Formula  Space group  Method  Plasma energy [eV]
Ca$_2$Y$_2$Ga$_3$  R$\bar{3}$m  ML-r2SCAN  2.39